A fitted model's guesses for real and hypothetical materials (not calculations):

Calculations on C14H13Cl2NO4 (space group P-1) with ML-r2SCAN+rVV10 yield a K_0 of 13.6 GPa.
Calculations on TiTa3Ru4 (space group Pmmm) with ML-r2SCAN yield a K_0 of 258 GPa.
Calculations on La38Zn3Cr7Ag2Pb21 (space group Pm) with ML-r2SCAN yield a K_0 of 46.4 GPa.
Calculations on CaSn7As16N32 (space group P63mc) with ML-r2SCAN+rVV10 yield a K_0 of 79 GPa.